# Machine-learning estimates for real and hypothetical materials

With ML-r2SCAN+rVV10 with HSE06 band edges, we obtain for a vacancy on the Ge sublattice (VGe) in tetragonal Ga2GeTe in I-42d (defect formation energy minimized over growth conditions) (remark: further charges may be stable) a defect formation energy at mid-gap of 1.86 eV.
With ML-r2SCAN with HSE06 band edges, we obtain for C on O's site in MgSO4·H2O in C2/c (in the growth that favours it most) (remark: further charges may be stable) a defect formation energy at mid-gap of 5.24 eV.